Q: What does ML-r²SCAN give for KIrPtGeAs in Imm2, #44?
A: The transverse elastic wave velocity v_t is 1.89 km/s.

Task: estimate the ML-r²SCAN result for Lu3Ta3Co4Si6 in Cmcm.
Answer: transverse elastic wave velocity v_t 3.24 km/s